Rb₄As₂S₅ in Cc, (010) surface plane | ML-r²SCAN | ionization energy: 3.93 eV
HoTe2O5Cl in P-1, (011) surface | ML-r²SCAN (remark: 4f levels left out) | ionization energy: 7.03 eV
La₃O₄F in R-3m, (01-12) surface plane | ML-r2SCAN+rVV10 | ionization energy: 4.98 eV
sodium thiocarbonate in C2/c, (11-1) surface plane | ML-r2SCAN+rVV10 | ionization energy: 5.10 eV
ordered Mg₀.₈Cd₀.₂Te in R3m, (11-20) surface plane | ML-r²SCAN | ionization energy: 5.90 eV
HfPt₇O₁₆ in Immm, (010) surface plane | ML-r²SCAN | ionization energy: 6.58 eV
LiMgSb in F-43m, (110) surface | ML-r2SCAN+rVV10 | ionization energy: 4.61 eV
BaLaScTe₄ in Pnma, (001) surface plane | ML-r²SCAN | ionization energy: 4.95 eV
barium zincate in I4₁/amd, (100) surface plane | ML-r²SCAN | ionization energy: 3.87 eV
ordered Mg₀.₅Zn₀.₅S in R3m, (11-20) surface plane | ML-r²SCAN | ionization energy: 6.44 eV
K₂HgSiO₄ in Fmm2, (010) surface plane | ML-r2SCAN+rVV10 | ionization energy: 4.28 eV
Li₂CaO₂ in P-3m1, (10-11) surface plane | ML-r²SCAN | ionization energy: 4.11 eV